Surrogate-model predictions

We ran ML-DFT-PBEsol on Zr2RuSi2 (P4/mbm) and found that its resistivity ρ at 300 K is 44 uOhm cm.
We ran an ML model of the study of a defect (r2SCAN, against HSE06's band edges) on substitutional iridium on the bismuth site in strontium bismuth tantalum oxide (Cmc2$_1$) (remark: further charges may be stable) and found that its defect formation energy (DFE) with EF at the center of the band gap, under defect-favoring growth conditions is 2.0 eV.